Estimates from a network trained on simulations for known or invented materials (not first-principles results)

ML-r²SCAN run on a-Al2O3–Ru3Mn interface (remark: a learned potential made the glass) finished: unrelaxed work of separation = 1.63 J/m²
ML-r²SCAN run on a-ZrO2–crystalline ZrAlC2 interface (remark: a learned potential made the glass) finished: unrelaxed work of separation = 3.53 J/m²
ML-r²SCAN run on a-HfSiO4–Pb3Sb interface (remark: a learned potential made the glass) finished: unrelaxed work of separation = 0.17 J/m²
ML-r²SCAN run on Os3Y on amorphous HfO2 (remark: a learned potential made the glass) finished: unrelaxed work of separation = 3.14 J/m²
ML-r²SCAN run on a-HfO2–Mo3V interface (remark: a learned potential made the glass) finished: unrelaxed work of separation = 2.82 J/m²
ML-r²SCAN run on a-HfSiO4–largely disordered Zr3Al interface (remark: a learned potential made the glass) finished: unrelaxed work of separation = 2.87 J/m²
ML-r²SCAN run on a-Al2O3–crystalline OsPt interface, with 7 interfacial O atoms per nm² (remark: a learned potential made the glass) finished: unrelaxed work of separation = 1.41 J/m²
ML-r²SCAN run on largely disordered BePt on amorphous ZrO2 with 2 O/nm² between them (remark: a learned potential made the glass) finished: unrelaxed work of separation = 3.81 J/m²
ML-r²SCAN run on a-Al2O3–crystalline ZrTa interface (remark: a learned potential made the glass) finished: unrelaxed work of separation = 3.72 J/m²
ML-r²SCAN run on a-ZrO2–W3Bi interface, with 2 interfacial O atoms per nm² (remark: a learned potential made the glass) finished: unrelaxed work of separation = 1.39 J/m²
ML-r²SCAN run on crystalline Mo3ZrN4 on amorphous HfO2 with 4.5 O/nm² between them (remark: a learned potential made the glass) finished: unrelaxed work of separation = 4.16 J/m²
ML-r²SCAN run on crystalline VNbC2 on amorphous Al2O3 (remark: a learned potential made the glass) finished: unrelaxed work of separation = 1.01 J/m²
ML-r²SCAN run on a-SiO2–NbTa interface (remark: a learned potential made the glass) finished: unrelaxed work of separation = 2.51 J/m²
ML-r²SCAN run on Nb3Al on amorphous ZrO2 with 7 O/nm² between them (remark: a learned potential made the glass) finished: unrelaxed work of separation = 2.86 J/m²
ML-r²SCAN run on largely disordered AuRu on amorphous HfSiO4 (remark: a learned potential made the glass) finished: unrelaxed work of separation = 0.58 J/m²
ML-r²SCAN run on a-SiO2–AlBe interface (remark: a learned potential made the glass) finished: unrelaxed work of separation = 1.14 J/m²
ML-r²SCAN run on a-ZrO2–crystalline BeMoC2 interface (remark: a learned potential made the glass) finished: unrelaxed work of separation = 2.62 J/m²
ML-r²SCAN run on W3Cu on amorphous HfO2 (remark: a learned potential made the glass) finished: unrelaxed work of separation = 2.38 J/m²
ML-r²SCAN run on crystalline HfTiC2 on amorphous HfSiO4 (remark: a learned potential made the glass) finished: unrelaxed work of separation = 1.21 J/m²
ML-r²SCAN run on a-Al2O3–largely disordered Zn3Ir interface (remark: a learned potential made the glass) finished: unrelaxed work of separation = 1.42 J/m²
ML-r²SCAN run on Lu3Ir on amorphous Al2O3 (remark: a learned potential made the glass) finished: unrelaxed work of separation = 3.34 J/m²
ML-r²SCAN run on a-HfO2–Zn3Ta interface (remark: a learned potential made the glass) finished: unrelaxed work of separation = 1.18 J/m²
ML-r²SCAN run on a-ZrO2–Bi3Mn interface, with 2 interfacial O atoms per nm² (remark: a learned potential made the glass) finished: unrelaxed work of separation = 1.29 J/m²
ML-r²SCAN run on a-Al2O3–crystalline PtTa interface, with 7 interfacial O atoms per nm² (remark: a learned potential made the glass) finished: unrelaxed work of separation = 2.35 J/m²
ML-r²SCAN run on a-ZrO2–La3Mg interface (remark: a learned potential made the glass) finished: unrelaxed work of separation = 3.57 J/m²
ML-r²SCAN run on a-Al2O3–crystalline V3Ir interface, with 2 interfacial O atoms per nm² (remark: a learned potential made the glass) finished: unrelaxed work of separation = 2.82 J/m²
ML-r²SCAN run on a-SiO2–Ti3La interface (remark: a learned potential made the glass) finished: unrelaxed work of separation = 2.50 J/m²
ML-r²SCAN run on a-SiO2–Tc3Ir interface (remark: a learned potential made the glass) finished: unrelaxed work of separation = 1.20 J/m²
ML-r²SCAN run on a-ZrO2–Y interface, with 4.5 interfacial O atoms per nm² (remark: a learned potential made the glass) finished: unrelaxed work of separation = 4.91 J/m²
ML-r²SCAN run on Ru3Ir on amorphous SiO2 (remark: a learned potential made the glass) finished: unrelaxed work of separation = 0.85 J/m²
ML-r²SCAN run on a-Al2O3–crystalline CrMo interface (remark: a learned potential made the glass) finished: unrelaxed work of separation = 2.53 J/m²
ML-r²SCAN run on Ta3Ti on amorphous Al2O3 with 4.5 O/nm² between them (remark: a learned potential made the glass) finished: unrelaxed work of separation = 2.53 J/m²